Approximate values from a learned model for materials that may not exist

amorphous Si-Sc-O-N (cation ratio Si:Sc = 90:10, N/(N+O) = 0.12) was studied in ML-DFT (r2SCAN) (remark: a learned potential made the glass), where its formation energy E_f equals -2.70 eV atom⁻¹.
Within ML-DFT (r2SCAN), amorphous Sb55Al45 oxide (remark: a learned potential made the glass) is found to have a formation energy E_f of -2.32 eV atom⁻¹.
Within ML-DFT (r2SCAN), amorphous La-Si-Al-O-N (cation ratio La:Si:Al = 50:37:13, N/(N+O) = 0.07) (remark: a learned potential made the glass) is found to have a formation energy E_f of -3.26 eV atom⁻¹.
amorphous Ge–As–Se (31 at.% Ge, 23 at.% As and 46 at.% Se) was studied in ML-r2SCAN+D3 (remark: a learned potential made the glass), where its formation energy E_f equals -0.07 eV atom⁻¹.
amorphous AsSe (atomic ratio As:Se = 10:90) was studied in ML-r2SCAN+D3 (remark: a learned potential made the glass), where its formation energy E_f equals 0.07 eV atom⁻¹.
amorphous Ge20As18S62 was studied in ML-r2SCAN+D3 (remark: a learned potential made the glass), where its formation energy E_f equals -0.19 eV atom⁻¹.
amorphous Sr57Se43 oxide was studied in ML-DFT (r2SCAN) (remark: a learned potential made the glass), where its formation energy E_f equals -2.37 eV atom⁻¹.
amorphous SiScTiLaOx (Si:Sc:Ti:La = 60:15:12:13) was studied in ML-DFT (r2SCAN) (remark: a learned potential made the glass), where its formation energy E_f equals -3.15 eV atom⁻¹.
Within ML-DFT (r2SCAN), amorphous SiMgAlOx (Si:Mg:Al = 45:37:18) (remark: a learned potential made the glass) is found to have a formation energy E_f of -2.96 eV atom⁻¹.
Within ML-DFT (r2SCAN), amorphous Y-Si-Al-Ti-O-N (cation ratio Y:Si:Al:Ti = 55:26:15:4, N/(N+O) = 0.16) (remark: a learned potential made the glass) is found to have a formation energy E_f of -3.13 eV atom⁻¹.
Within ML-r2SCAN+D3, amorphous Ge–Si–S (15 at.% Ge, 16 at.% Si and 69 at.% S) (remark: a learned potential made the glass) is found to have a formation energy E_f of -0.42 eV atom⁻¹.
Within ML-DFT (r2SCAN), amorphous Sb79Sr21 oxide (remark: a learned potential made the glass) is found to have a formation energy E_f of -2.06 eV atom⁻¹.
Within ML-DFT (r2SCAN), amorphous MgSiTaOx (Mg:Si:Ta = 49:31:20) (remark: a learned potential made the glass) is found to have a formation energy E_f of -2.95 eV atom⁻¹.
Within ML-DFT (r2SCAN), amorphous Ta44Si36Mg12Ti8 oxide (remark: a learned potential made the glass) is found to have a formation energy E_f of -2.94 eV atom⁻¹.
amorphous Ge–Sb–Se–S (2 at.% Ge, 17 at.% Sb, 57 at.% Se and 24 at.% S) was studied in ML-r2SCAN+D3 (remark: a learned potential made the glass), where its formation energy E_f equals -0.01 eV atom⁻¹.
Within ML-DFT (r2SCAN), amorphous Si94Mg6 oxynitride with 9% N (remark: a learned potential made the glass) is found to have a formation energy E_f of -2.70 eV atom⁻¹.